Estimates, from a fitted model

# ML-estimated Debye temperature [K]; ML-estimated bulk modulus [GPa]; ML-estimated formation enthalpy [eV/atom]; ML-estimated modulus of rigidity [gigapascals]; ML-estimated heat conductivity [W/(m K)]
MgGa2Ni (Fm-3m), 340 88 -0.37 42.4 43.0
Ru<sub>2</sub>Bi<sub>2</sub>Sr, 180 64 -0.20 29.8 11.0
ErNi4Ge12, 340 113 -0.28 51 12.7
Ga<sub>3</sub>Zr<sub>5</sub>, 340 108 -0.59 63 5.2
Ni<sub>2</sub>ZnTe<sub>4</sub> (I-4, No. 82), 210 63 -0.31 23.9 10.6
CrSeCl, 250 22.6 -1.04 19.0 4.48
Ca<sub>3</sub>H<sub>2</sub>Zn<sub>2</sub>Si<sub>3</sub>O<sub>12</sub>, 500 88 -2.78 44.5 1.99
Fe<sub>2</sub>CsSe<sub>2</sub>, 190 29.5 -0.72 16.8 1.11
ZnSrS<sub>2</sub>, 310 58 -1.69 30.9 1.79
Pd<sub>3</sub>NbSe<sub>4</sub>, 190 36.9 -0.53 20.0 6.6
Rh<sub>2</sub>Ni<sub>3</sub>, 450 215 0.00 97 78
SnCu<sub>2</sub>Gd, 260 85 -0.45 40.5 22.5
Pd<sub>4</sub>Sb<sub>11.11</sub>Sn<sub>0.89</sub>, 210 85 -0.30 30.2 8.8
Nd<sub>2</sub>Cu<sub>3</sub>Si<sub>4</sub>Au, 370 112 -0.60 66 38.5
CeSb<sub>2</sub>Pt<sub>2</sub>, 200 105 -0.94 36.6 8.8
Na<sub>0.19</sub>Eu<sub>0.81</sub>, 120 10.6 -0.04 6.8 4.18
YbInCu2, 240 83 -0.32 34.7 34.5
Ge3Rh, 350 125 -0.25 57 10.1
EuMnCoAs2, 240 42.7 -0.75 37.3 3.77
Ti1.94Zr0.06Ir, 340 193 -0.68 70 11.8
SrPtTl2 (Pnma), 160 58 -0.51 23.0 18.9
Ce2CoGe2, 260 74 -0.76 39.6 1.81
CoNdSi<sub>3</sub>, 460 114 -0.66 72 20.3
NaSn4Au5, 150 76 -0.21 17.4 29.0